{"formula": "orthorhombic Mn3B4", "sg": "Immm, No. 71", "xc": "ML-r2SCAN, quasi-harmonic to first order", "mean linear thermal expansion coefficient at 300 K from r2SCAN [ppm/K]": 7.1}
{"formula": "amorphous Si77Cu10Ga9K4 oxide", "xc": "ML-r2SCAN+rVV10", "remark": "a learned potential made the glass", "mass density (ρ) [g/cm3]": 2.55}
{"formula": "rhombohedral Sb2Te2Se(0001)/tetragonal HgI2(001)", "xc": "ML-r2SCAN+rVV10 with HSE06 band edges", "valence-band edge of Sb2Te2Se above that of HgI2 [eV]": 1.47}
{"formula": "orthorhombic Y3Be2Al3Cd4S15", "sg": "Pmma, No. 51", "xc": "ML-HSE06", "predicted band gap Eg [eV]": 2.76}